Machine-learning estimates, not calculations

The La_Hf-Na_Zr complex in HfZrO4 (Pc) (an ordered alloy) was studied in ML-predicted HSE06, where its binding energy for all-neutral constituents equals 0.92 eV. Al substituting for Si neighboring vanadium substituting for Si in 3C-SiC was studied in ML-estimated HSE06 (remark: shallow levels aren't counted), where its transition level ε(0/1-) measured from the VBM equals 1.57 eV. The La_Si-P_Si complex in β-Si3N4 was studied in ML-estimated HSE06 (remark: shallow levels aren't counted), where its transition level below conduction band (0/-2) equals 1.36 eV. Silicon replacing a boron atom beside niobium at a boron site in zinc-blende BAs was studied in ML-HSE06, where its neutral complex dissociation energy equals 0.14 eV. A vacancy on the Y sublattice and the Ti-on-Y substitution on neighbouring sites in cubic Y2O3 (Ia-3) was studied in ML-estimated HSE06, where its binding energy (positive if they attract) (Ti_Y(+1) + v_Y(-3) → Ti_Y–v_Y(-2)) equals 1.27 eV. As replacing an O atom next to Ta at a Sn site in rutile SnO2 was studied in estimated HSE06 (remark: shallow levels aren't counted), where its (+6/+4) level measured from the valence band maximum equals 0.82 eV. P on In's site next to a vacancy of O in bixbyite In2O3 (Ia-3) was studied in ML-estimated HSE06 (remark: shallow levels aren't counted), where its thermodynamic +4/+2 level above the valence band equals 1.85 eV. Within ML-predicted HSE06, the Be_Al-Fe_Al complex in α-Al2O3 is found to have a binding energy, neutral complex from neutral partners of 0.75 eV. Within estimated r2SCAN, the +1 state of Zr in interstitial configuration in ZnS (F-43m) (zinc-blende) is found to have a migration barrier of 1.4 eV. N on F's site next to Si on Ca's site in fluorite CaF2 was studied in ML-estimated HSE06, where its energy released by the reaction N_F(+3) + Si_Ca(+2) → N_F–Si_Ca(+5) equals -0.43 eV. Within ML-predicted HSE06, an extra Cu atom between lattice sites immediately neighbouring a single P atom replacing N in hexagonal GaN is found to have an energy released by the reaction P_N(0) + Cu_i(-1) → P_N–Cu_i(-1) of 0.49 eV. Within estimated HSE06, the Ba-on-Zr substitution and Cl occupying one O site on neighbouring sites in baddeleyite (ZrO2) (remark: shallow levels aren't counted) is found to have a +3/+1 thermodynamic level (from VBM) of 0.75 eV. A complex of Hf at a site normally held by In and Mn substituting for Ga at nearest-neighbour separation in InGaZnO4 (P2/m) (an ordered alloy) was studied in estimated HSE06 (remark: shallow levels aren't counted), where its +3/+2 level, VBM-referenced equals 0.13 eV. La substituting for Ge with Al occupying one Ge site as its nearest neighbour in rutile GeO2 was studied in ML-HSE06 (remark: shallow levels aren't counted), where its ε(-1/-2) above the valence band maximum equals 1.53 eV. Cd on the In sublattice and the Te_P substitutional defect on neighbouring sites in ZB InP was studied in estimated HSE06, where its energy gain upon Cd_In(-1) + Te_P(+1) → Cd_In–Te_P(0) equals 0.48 eV. The Se interstitial with charge +2 in MgO (Fm-3m) (rock-salt) was studied in ML-predicted r2SCAN, where its activation energy for migration equals 0.97 eV. Within ML-HSE06, a nearest-neighbor pair of a Fe atom at an interstitial site and Zn substituting for Ti in rutile TiO2 (P42/mnm) (remark: shallow levels aren't counted) is found to have a transition level above valence band (-1/-2) of 3.31 eV. Within ML-predicted r2SCAN, Re(i) in charge state +1 in Ge (diamond-cubic) is found to have a long-range migration barrier of 1.06 eV. Within ML-predicted HSE06, a complex of As replacing a Se atom and a Mg_W substitution in bulk 2H-WSe2 (remark: shallow levels aren't counted) is found to have a charge transition level (-2/-3) below the conduction band minimum of 0.16 eV. Ti interstitial in the +2 charge state in GaSb (F-43m) (zinc-blende) was studied in ML-r2SCAN, where its migration energy equals 1.23 eV. Within surrogate HSE06, a complex of beryllium substituting for gallium and phosphorus at an oxygen site in β-Ga2O3 is found to have a binding energy associated with Be_Ga(-1) + P_O(+1) → Be_Ga–P_O(0) of 0.77 eV. Within ML-estimated HSE06, one As atom in place of a host Hf atom as a nearest neighbour of Ta substituting for Hf in HfO2 (Pca21) is found to have an energy gain upon As_Hf(-3) + Ta_Hf(-3) → As_Hf–Ta_Hf(-6) of -0.51 eV. Within estimated HSE06, a complex of chlorine replacing an oxygen atom and phosphorus on the oxygen site in cuprite Cu2O is found to have a binding energy evaluated at mid-gap of 0.48 eV. N at a site normally held by O with the N_O substitutional defect as its nearest neighbour in hexagonal La2O3 was studied in ML-HSE06 (remark: shallow levels aren't counted), where its transition level above valence band (+3/+2) equals 2.37 eV.